Estimated by a model fitted to DFT

compound	functional	remark	work of separation [J/m²]
CoSn2(110) [I4/mcm] on a GeO2(101) [P42/mnm] substrate	ML-predicted r2SCAN+rVV10	this method failed a lab check: work of separation	1.07
LuRh2(111) [Fd-3m] on a Ru(10-10) [P63/mmc] substrate	ML-predicted r2SCAN+rVV10	-	4.52
YCuO2(10-10) [P63/mmc] on a FeSe2(010) [Pnnm] substrate	ML-predicted r2SCAN+rVV10	-	0.58
MnIr(112) [P4/mmm] on a CaZn2P2(0001) [P-3m1] substrate	ML-predicted r2SCAN+rVV10	this method failed a lab check: work of separation	2.47
MgAg(100) [Pm-3m] on a HfGe2(010) [Cmcm] substrate	ML-predicted r2SCAN+rVV10	-	2.02
Fd-3m MgAl2O4(100) on Pnnm FeSe2(101)	ML-predicted r2SCAN+rVV10	-	1.45
Cu(110) [Fm-3m] on a TiCoSb(110) [F-43m] substrate	ML-predicted r2SCAN+rVV10	this method failed a lab check: work of separation	2.61
PrPt2(100) [Fd-3m] on a SrSnO3(010) [Pnma] substrate	ML-predicted r2SCAN+rVV10	this method failed a lab check: work of separation	3.44
I4/mmm In(001) on Pm-3m SrMg(100)	ML-predicted r2SCAN+rVV10	-	1.54
PtAs2(110) [Pa-3] on an Y3Al5O12(110) [Ia-3d] substrate	ML-predicted r2SCAN+rVV10	-	1.34
LaZn5(11-21) [P6/mmm] on a Pt5Se4(001) [P21/c] substrate	ML-predicted r2SCAN+rVV10	-	1.95
Fm-3m ZrB12(110) on Fm-3m YB12(110)	ML-predicted r2SCAN+rVV10	-	6.28
V2B3(111) [Cmcm] on a LaP(100) [Fm-3m] substrate	ML-predicted r2SCAN+rVV10	this method failed a lab check: work of separation	1.66
La2O2Se(01-11) [P-3m1] on a Na2Se(111) [Fm-3m] substrate	ML-predicted r2SCAN+rVV10	-	0.37
CaPtO3(110) [Cmcm] on a NaBr(110) [Fm-3m] substrate	ML-predicted r2SCAN+rVV10	-	0.84
Cu2CdSiSe4(010) [Pmn21] on a Bi2O2Se(101) [I4/mmm] substrate	ML-predicted r2SCAN+rVV10	-	0.39